Estimated by a model fitted to DFT

| Compound | Symmetry | System | Theory | Remark | Result |
|---|---|---|---|---|---|
| monoclinic HfO2 | P21/c | Cd on Hf's site next to Si on Hf's site | estimated HSE06 | - | E_bind (neutral defects, positive = bound) 1.04 eV |
| zirconium oxide ZrO2 | P21/c, #14 | vacancy-mediated Mo diffusion on the Zr sublattice, monoclinic, q=-2 | ML-HSE06 | - | migration barrier 3.39 eV |
| indium phosphide InP | - | interstitial Ar (Ar_i) diffusion, q=+2 | ML-HSE06 | - | migration barrier 1.54 eV |
| α-Al2O3 | R-3c, #167 | pair made of a Si-for-Al substitution and a Cu-for-Al substitution | estimated HSE06 | shallow levels aren't counted | (-/3-) charge transition level above the VBM 7.65 eV |
| magnesium oxide MgO | - | pair made of interstitial Mn and a Ga-for-Mg substitution | estimated HSE06 | - | E_bind (neutral defects, positive = bound) 1.11 eV |
| zinc oxide ZnO | - | pair made of a Nb-for-Zn substitution and an In-for-Zn substitution | estimated HSE06 | - | E_bind (In_Zn^• + Nb_Zn^• → (In_Zn-Nb_Zn)^••, positive = bound) -0.4 eV |
| hexagonal La2O3 | P-3m1 | Cl on O's site next to N on O's site | estimated HSE06 | shallow levels aren't counted | (2+/+) charge transition level below the CBM 3.3 eV |
| zinc sulfide ZnS | F-43m, #216 | vacancy-mediated Sn diffusion on the Zn sublattice, zinc-blende, q=0 | ML-estimated HSE06 | - | migration barrier 1.64 eV |
| gallium arsenide GaAs | - | pair made of a F-for-As substitution and a Cu-for-Ga substitution | ML-predicted HSE06 | - | E_bind (Fermi level at the conduction band minimum, positive = bound) 0.71 eV |
| c-BN | - | pair made of a Ta-for-B substitution and a Mo-for-B substitution | estimated HSE06 | - | E_bind (Mo_B^•• + Ta_B^•• → (Mo_B-Ta_B)^••••, positive = bound) -1.87 eV |
| antiferrodistortive SrTiO3 | - | pair made of a N-for-O substitution and a B-for-Ti substitution | ML-estimated HSE06 | - | E_bind (B_Ti′ + N_O^•••• → (B_Ti-N_O)^•••, positive = bound) 1.92 eV |
| ordered Hf0.5Zr0.5O2 | Pc, #7 | pair made of a P-for-O substitution and a La-for-Hf substitution, an ordered alloy | ML-HSE06 | - | E_bind (La_Hf′ + P_O^• → (La_Hf-P_O)^×, positive = bound) 0.58 eV |
| 4H-SiC | P63mc | F on C's site next to S on Si's site | ML-HSE06 | shallow levels aren't counted | acceptor ionization energy (0/-) 2.92 eV |
| LaAlO3 | R-3c | Cr migration by the interstitial mechanism, rhombohedral, charge +3 | ML-r2SCAN | - | migration barrier 2.1 eV |
| cadmium telluride CdTe | - | pair made of a Mn-for-Cd substitution and an Al-for-Cd substitution | ML-estimated HSE06 | - | E_bind (Fermi level at the conduction band minimum, positive = bound) 0.37 eV |
| HfSiO4 | I41/amd, #141 | interstitial Co (Co_i) diffusion, zircon-type, q=+2 | estimated HSE06 | - | migration barrier 0.61 eV |